# Properties predicted by machine learning for possibly hypothetical materials

With ML-DFT (r2SCAN), we obtain for a neutral missing Ti atom (V_{Ti}) in Au2Ga6Ti3Zn in No. 123 a total magnetic moment difference (cell with one vacancy minus perfect cell) of 0.00 μB.